Estimates from a network trained on simulations for known or invented materials (not calculations).

Crystal	Space group	Case	Method	Remark	Result
Si0.41Ta0.31Al0.28O2.015 glass	-	-	ML-DFT (r2SCAN)	a learned potential made the glass	ΔE_f -2.96 eV/atom
PdBi2–1L-BiOBr interface	-	-	ML-r²SCAN+rVV10	-	work of adhesion W_adh for rigid separation 0.28 J/m²
film of hexagonal Mg(0001) on cubic SrO(100)	-	-	ML-r²SCAN+rVV10	this method failed a lab check	W_sep 0.59 J/m²
LiBeP	P4/nmm	(101) surface, from the bulk band edges	ML-hybrid DFT (HSE06)	-	ionization energy 3.85 eV
Sn2HfFr6Cl12F6	P1	-	ML-r²SCAN+rVV10	-	B_0 13.8 GPa
BeIr2Dy2	C2/c	dysprosium–iridium anti-site defect pair, charge: 0	ML-DFT (r2SCAN)	-	formation energy of a close antisite pair 3.76 eV
SnSc2O5	C2/c	-	ML-r²SCAN, quasi-harmonic to first order	-	average linear CTE at 300 K (r2SCAN) 4.7 ×10⁻⁶ K⁻¹
UFe6Ge6	Cmcm	(010) surface	an ML model of the study of adsorption in HSE06+D4 (starting from r²SCAN's structures)	-	energy of adsorption of hydrogen from D4-corrected HSE06 -0.27 eV